Surrogate-model predictions

Fd-3m ZnGa2O4(110) on R3m CsGeI3(11-20) | ML-predicted r2SCAN+rVV10 | interfacial work of separation: 0.6 J/m^2
P6322 BaAl2O4(0001) on C2/c CaGa4O7(20-1) | ML-predicted r2SCAN+rVV10 | interfacial work of separation: 1.9 J/m^2